ML estimates for real and hypothetical materials

Mg2MoO4(TeO3) (space group P21, No. 4) was studied in ML-r2SCAN, where its gap to the next-higher conduction band equals 0.02 eV.
C13H14ClN (space group P21) was studied in ML-r2SCAN+rVV10, where its gap to the next-higher conduction band equals 0.01 eV.